Surrogate-model predictions

Compound, Functional, Ideal work of separation (W_sep) [J m-2]
orthorhombic Hf₃AlN(021) grown on tetragonal V₃B₂(100), ML-r2SCAN+rVV10, 5.1
orthorhombic GaO₂H(100) grown on orthorhombic PbCl₂(101), ML-r2SCAN+rVV10, 0.44